- 1L-MoSSe (S side down) in contact with Au(110): ML-r2SCAN+rVV10 work of adhesion W_adh for rigid separation 0.83 J m-2
- 1L-α-In2Se3 (tetrahedral In down) in contact with Hf(0001): ML-r2SCAN+rVV10 work of adhesion W_adh for rigid separation 5.55 J m-2
- 1L-antimonene in contact with Ag(111): ML-r2SCAN+rVV10 work of adhesion W_adh for rigid separation 0.90 J m-2
- 1L-ZrSe2 in contact with VSe2: ML-r2SCAN+rVV10 work of adhesion W_adh for rigid separation 0.27 J m-2
- 1L-GaSe in contact with NiTe2: ML-r2SCAN+rVV10 work of adhesion W_adh for rigid separation 0.26 J m-2
- 1L-SnSe2 in contact with Hf(0001): ML-r2SCAN+rVV10 work of adhesion W_adh for rigid separation 6.79 J m-2
- 1L-Sb2Te3 in contact with Y(0001): ML-r2SCAN+rVV10 work of adhesion W_adh for rigid separation 3.94 J m-2
- 1L-Bi2Se3 in contact with Ir(111): ML-r2SCAN+rVV10 work of adhesion W_adh for rigid separation 1.30 J m-2
- 1L-Bi2Te3 in contact with As(0001): ML-r2SCAN+rVV10 work of adhesion W_adh for rigid separation 0.28 J m-2
- 1L-HfSe2 in contact with TiC(100): ML-r2SCAN+rVV10 work of adhesion W_adh for rigid separation 0.48 J m-2
- monolayer α-In2Se3 (tetrahedral In down) on Rh(100): ML-r2SCAN+rVV10 work of adhesion W_adh for rigid separation 3.16 J m-2
- 1L-WS2 in contact with CoSi2(110): ML-r2SCAN+rVV10 work of adhesion W_adh for rigid separation 0.45 J m-2
- 1L-BiOBr in contact with Au(110): ML-r2SCAN+rVV10 work of adhesion W_adh for rigid separation 0.45 J m-2
- 1L-α-In2Se3 (octahedral In down) in contact with Au(100): ML-r2SCAN+rVV10 work of adhesion W_adh for rigid separation 0.85 J m-2
- 1L-h-BN in contact with Pd(100): ML-r2SCAN+rVV10 work of adhesion W_adh for rigid separation 0.62 J m-2
- 1L-Bi2Te3 in contact with Zn(0001): ML-r2SCAN+rVV10 work of adhesion W_adh for rigid separation 0.45 J m-2